Estimated by a model fitted to DFT

Fm-3m Au(100) on P63/mmc K3Sb(10-11) was studied in estimated r2SCAN+rVV10 (remark: this method failed a lab check: work of separation), where its work of separation (WoS) equals 1.22 J/m2.

I41/amd tin (101) with a Fd-3m HfMo2 (110) overlayer was studied in estimated r2SCAN+rVV10, where its work of separation (WoS) equals 3.42 J/m2.

Within estimated r2SCAN+rVV10, Pm-3m potassium zinc fluoride (110) with a R3m barium titanate (11-20) overlayer is found to have a work of separation (WoS) of 2.2 J/m2.

Fd-3m dititanium carbide (100) with a Pmmn Ag3Sn (001) overlayer was studied in estimated r2SCAN+rVV10, where its work of separation (WoS) equals 2.36 J/m2.

P4/nmm tin monoxide (001) with a Fm-3m cesium hexachloroplumbate(IV) (111) overlayer was studied in estimated r2SCAN+rVV10, where its work of separation (WoS) equals 0.25 J/m2.

iron (110) bonded to polar orthorhombic hafnia-type hafnium oxide (210) was studied in estimated r2SCAN+rVV10 (remark: this method failed a lab check: a work of adhesion's change between two substrates), where its interfacial cleavage energy equals 1.55 J/m2.

R-3c gallium fluoride (10-14) with a Pnma thorium disulfide (011) overlayer was studied in estimated r2SCAN+rVV10, where its work of separation (WoS) equals 1.61 J/m2.

Within estimated r2SCAN+rVV10, Fd-3m germanium (110) with a P63mc molybdenum mononitride (11-20) overlayer (remark: this method failed a lab check: work of separation) is found to have a work of separation (WoS) of 2.3 J/m2.

Pmn21 AgCd2GaS4 (110) with an I4/mmm titanium hydride (101) overlayer was studied in estimated r2SCAN+rVV10 (remark: this method failed a lab check: work of separation), where its work of separation (WoS) equals 0.74 J/m2.

Within estimated r2SCAN+rVV10, Fm-3m holmium monosulfide (100) with a P63/mcm pentatitanium trisilicide (0001) overlayer is found to have a work of separation (WoS) of 1.97 J/m2.

Within estimated r2SCAN+rVV10, P-3m1 CaMg2Bi2 (0001) with a P6/mmm yttrium disilicide (10-10) overlayer (remark: this method failed a lab check: work of separation) is found to have a work of separation (WoS) of 0.82 J/m2.

Fm-3m lutetium monosulfide (100) with a Fd-3m YRh2 (111) overlayer was studied in estimated r2SCAN+rVV10, where its work of separation (WoS) equals 2.04 J/m2.

Within estimated r2SCAN+rVV10, Cmcm TiSi2(001) on P-3m1 SrMg2As2(10-11) (remark: this method failed a lab check: work of separation) is found to have a work of separation (WoS) of 0.94 J/m2.

Within estimated r2SCAN+rVV10, I4/mmm calcium peroxide (001) with a Pm-3m TmTl (100) overlayer (remark: this method failed a lab check: work of separation) is found to have a work of separation (WoS) of 6.7 J/m2.

Pa-3 PdAs2(110) on C2/m Ni3Sn4(001) was studied in estimated r2SCAN+rVV10, where its work of separation (WoS) equals 1.7 J/m2.

Fm-3m magnesium oxide (100) with a F-43m cadmium telluride (100) overlayer was studied in estimated r2SCAN+rVV10, where its work of separation (WoS) equals 0.39 J/m2.

rhenium (0001) bonded to ditungsten boride (101) was studied in estimated r2SCAN+rVV10 (remark: this method has passed no lab check, and failed one on pairs that react), where its interfacial cleavage energy equals 5.49 J/m2.

Fm-3m cobalt (111) with a Cmcm titanium disilicide (001) overlayer was studied in estimated r2SCAN+rVV10, where its work of separation (WoS) equals 3.98 J/m2.

Fd-3m PrMg2 (110) with a P-3m1 discandium carbide (01-11) overlayer was studied in estimated r2SCAN+rVV10, where its work of separation (WoS) equals 1.84 J/m2.

Within estimated r2SCAN+rVV10, Fm-3m strontium selenide (100) with a P4/nmm barium hydride chloride (001) overlayer is found to have a work of separation (WoS) of 0.72 J/m2.

Within estimated r2SCAN+rVV10, Cmcm CaAg (111) with a P6/mmm titanium diboride (10-12) overlayer is found to have a work of separation (WoS) of 2.31 J/m2.

Within estimated r2SCAN+rVV10, Cmcm ZrGe2(021) on Fddd TiGe2(111) is found to have a work of separation (WoS) of 1.59 J/m2.

Fm-3m calcium fluoride (110) with a Fd-3m LaRh2 (110) overlayer was studied in estimated r2SCAN+rVV10 (remark: this method failed a lab check: work of separation), where its work of separation (WoS) equals 1.11 J/m2.

Within estimated r2SCAN+rVV10, Im-3m Mo(111) on Pm-3m Ba3SnO(100) is found to have a work of separation (WoS) of 2.11 J/m2.

Within estimated r2SCAN+rVV10, P-3m1 platinum diselenide (0001) with an Im-3m potassium (111) overlayer is found to have a work of separation (WoS) of 0.88 J/m2.

Within estimated r2SCAN+rVV10, Pm-3m Ti3AlC(100) on R-3m KDyS2(0001) (remark: this method failed a lab check: work of separation) is found to have a work of separation (WoS) of 0.31 J/m2.

zinc (0001) bonded to palladium silicide (10−11) was studied in estimated r2SCAN+rVV10 (remark: this method has passed no lab check, and failed one on pairs that react), where its interfacial cleavage energy equals 2.13 J/m2.

Within estimated r2SCAN+rVV10, P-6m2 MoP(10-10) on C2/m Nb6C5(110) is found to have a work of separation (WoS) of 2.81 J/m2.

Tl(0001) on VSi2(0001) (C40 structure) was studied in estimated r2SCAN+rVV10 (remark: this method has passed no lab check, and failed one on pairs that react), where its interfacial cleavage energy equals 1.37 J/m2.

Within estimated r2SCAN+rVV10, R-3m CaGa2As2 (10-14) with a P4/nmm SrTiN2 (001) overlayer is found to have a work of separation (WoS) of 1.08 J/m2.

Within estimated r2SCAN+rVV10, Pm-3m AuZn (100) with a Fm-3m ThGe (100) overlayer is found to have a work of separation (WoS) of 2.39 J/m2.

Within estimated r2SCAN+rVV10, platinum (001) bonded to Ta-ended ε-TaN-type tantalum nitride (0001) (remark: this method has passed no lab check, and failed one on pairs that react) is found to have an interfacial cleavage energy of 6.44 J/m2.